Machine-learning estimates, not calculations

| Crystal | Symmetry | Case | Method | Remark | Result |
|---|---|---|---|---|---|
| GaN | P63mc | Cd hopping via vacancies, wurtzite, on Ga's site, paired with a vacancy of Ga, charge -4 | ML-predicted HSE06 | - | activation energy for migration 2.25 eV |
| HfO2 | Pca21 | Lu replacing a Hf atom beside F replacing an O atom | estimated HSE06 | shallow levels aren't counted | E(0/-2) − E_VBM 5.62 eV |
| 3C-SiC | - | nearest-neighbor pair of a Li interstitial and a Cl_C substitution | ML-predicted HSE06 | - | neutral binding energy 0.38 eV |
| θ-Al2O3 | - | -2 state of the Si interstitial | ML-r2SCAN | - | kinetic barrier to long-range diffusion 0.96 eV |
| Si | Fd-3m | As migration by the vacancy mechanism, diamond-cubic, on Si's site, paired with a vacancy of Si, charge +1 | estimated r2SCAN | - | migration barrier 1.14 eV |
| In2O3 | Ia-3 | Nb_In-V_In pair with charge -1, bixbyite | ML-estimated r2SCAN | - | activation energy for migration 3.18 eV |
| bulk 2H-MoS2 | - | Sr substituting for Mo paired with a Mo_i interstitial | ML-predicted HSE06 | - | binding energy when E_F lies at the conduction band's bottom 1.26 eV |
| HfZrO4 | Pc | +2 state of Si(i), ordered ferroelectric | ML-r2SCAN | - | rate-limiting migration barrier 1.68 eV |
| monoclinic ZrO2 | P21/c | substitutional Te on the O site as a nearest neighbour of Sr at a site normally held by Zr | estimated HSE06 | - | complex binding energy, Sr_Zr(-2) + Te_O(+2) → Sr_Zr–Te_O(0) 1.7 eV |
| α-quartz SiO2 | P3221 | complex of a vacant O site and a H_i interstitial | ML-HSE06 | - | binding energy (Fermi level at mid-gap) 0.99 eV |
| ZnS | F-43m | F_i [+1], zinc-blende | ML-r2SCAN | - | long-range migration barrier 1.24 eV |
| beta-Ga2O3 | - | Sn on Ga's site next to W on Ga's site | ML-HSE06 | - | binding energy for all-neutral constituents -0.06 eV |
| SiGe, ordered as zinc blende (the real alloy is random) | - | Ga_Si substitutional defect immediately neighbouring the Cu_Ge substitutional defect | ML-predicted HSE06 | - | binding energy (positive if they attract) (Fermi level at mid-gap) -0.01 eV |